Rough figures, taken from calculations and perturbed at random.

Approximate HSE puts the (-/2-) level relative to the valence band maximum for O on N's site next to Si on N's site in beta-Si3N4 (P63/m) at 4.00 eV.
We report the approximate r²SCAN migration energy barrier along the [0 1 0] direction for migration of the lithium interstitial in β-Ga₂O₃ (charge state +1) as about 0.07 eV.
Next is vacancy-assisted diffusion of substitutional rhenium on gold sites in Au, where approximate r²SCAN puts the energy of vacancy formation at 0.0 eV.
For crystalline Pt₃Hf on top of hafnium oxide, interfacial oxygen 7 nm⁻² (remark: a learned potential made the glass), the approximate r²SCAN unrelaxed work of separation is 3.34 J m⁻².
